# Surrogate-model predictions (not simulated directly)

| compound | space group | theory | longitudinal sound velocity v_L [km/s] |
|---|---|---|---|
| Ca2LaLu4CdSe4 | Pmm2 | ML-DFT (r2SCAN) | 3.95 |
| thallium copper silicide Tl₂Cu₃Si | P6₃/mmc, hexagonal | ML-DFT (r2SCAN) | 3.12 |
| Ba₈AgGe₁₆Pt₈Au₇ | P4/nmm, tetragonal | ML-DFT (r2SCAN) | 3.54 |
| KCa4Sb3O12 | R3 | ML-DFT (r2SCAN) | 6.26 |